Estimated by a model fitted to DFT

According to ML-predicted r2SCAN+rVV10, the PtF$_4$(010)/SiC$_2$N$_4$(111) interface has a W$_{sep}$ of 0.98 J/m2. According to ML-predicted r2SCAN+rVV10, Pm-3m ScRh3(110) on R-3m Ba3P2O8(0001) (remark: this method failed a lab check: work of separation) has a W$_{sep}$ of 0.78 J/m2. At the ML-predicted r2SCAN+rVV10 level, the FePt(001)/AgTcO$_4$(001) interface (remark: this method failed a lab check: work of separation) shows a W$_{sep}$ of 2.22 J/m2. At the ML-predicted r2SCAN+rVV10 level, the Sr$_2$Nb$_5$O$_9$(001)/TiAl(110) interface shows a W$_{sep}$ of 2.19 J/m2. At the ML-predicted r2SCAN+rVV10 level, the Co$_2$MnGe(110)/CaI$_2$(0001) interface (remark: this method failed a lab check: work of separation) shows a W$_{sep}$ of 0.36 J/m2. At the ML-predicted r2SCAN+rVV10 level, the TaTe$_2$(20$\bar{1}$)/ZrB$_2$(0001) interface shows a W$_{sep}$ of 2.13 J/m2. At the ML-predicted r2SCAN+rVV10 level, I-4 Cu2ZnSnS4(100) on Fm-3m KH(100) shows a W$_{sep}$ of 0.51 J/m2. According to ML-predicted r2SCAN+rVV10, the Zr$_2$InN(10$\bar{1}$0)/TiTe$_2$(0001) interface has a W$_{sep}$ of 1.09 J/m2. According to ML-predicted r2SCAN+rVV10, the SnO2-ended cubic perovskite-type BaSnO$_3$(001)–Ni(001) interface (remark: this method failed a lab check: a work of adhesion's change between two substrates) has a W$_{sep}$ of 2.27 J/m2. At the ML-predicted r2SCAN+rVV10 level, the V$_3$Sn(100)/CaAg(010) interface shows a W$_{sep}$ of 1.94 J/m2. According to ML-predicted r2SCAN+rVV10, P42/mnm MoO2(001) on Fm-3m RbF(100) (remark: this method failed a lab check: work of separation) has a W$_{sep}$ of 0.68 J/m2. According to ML-predicted r2SCAN+rVV10, the SrAl$_4$O$_7$(100)/SrF$_2$(111) interface has a W$_{sep}$ of 0.82 J/m2. At the ML-predicted r2SCAN+rVV10 level, the HfS$_2$(0001)/LiBr(110) interface shows a W$_{sep}$ of 0.19 J/m2. According to ML-predicted r2SCAN+rVV10, the BaSe(100)/MgO(100) interface has a W$_{sep}$ of 0.42 J/m2. According to ML-predicted r2SCAN+rVV10, the Zr$_9$S$_2$(101)/HgIn(01$\bar{1}$2) interface has a W$_{sep}$ of 2.57 J/m2. According to ML-predicted r2SCAN+rVV10, the hexagonal CdSe(10$\bar{1}$0)/B(10$\bar{1}$1) interface has a W$_{sep}$ of 1.56 J/m2. According to ML-predicted r2SCAN+rVV10, Fm-3m Au(111) on R-3m RbNdS2(10-14) (remark: this method failed a lab check: work of separation) has a W$_{sep}$ of 0.75 J/m2. According to ML-predicted r2SCAN+rVV10, the IrF$_3$(0001)/SnSe$_2$(0001) interface has a W$_{sep}$ of 1.16 J/m2. According to ML-predicted r2SCAN+rVV10, the ZrPtGe(100)/Cu$_3$Ge(001) interface has a W$_{sep}$ of 3.11 J/m2. According to ML-predicted r2SCAN+rVV10, Im-3m Fe(100) on I4/mcm Ir3Si(101) has a W$_{sep}$ of 4.35 J/m2. At the ML-predicted r2SCAN+rVV10 level, the Ti$_2$AlC(0001)/CdCN$_2$(01$\bar{1}$2) interface (remark: this method failed a lab check: work of separation) shows a W$_{sep}$ of 3.52 J/m2. At the ML-predicted r2SCAN+rVV10 level, the Ti$_8$C$_5$(01$\bar{1}$2)/Mo$_3$B$_2$(100) interface shows a W$_{sep}$ of 5.02 J/m2. According to ML-predicted r2SCAN+rVV10, Pm-3m ScRh3(111) on Fm-3m Na2S(111) (remark: this method failed a lab check: work of separation) has a W$_{sep}$ of 0.7 J/m2. At the ML-predicted r2SCAN+rVV10 level, the ZrIr$_3$(111)/ZnF$_2$(101) interface (remark: this method failed a lab check: work of separation) shows a W$_{sep}$ of 1.51 J/m2.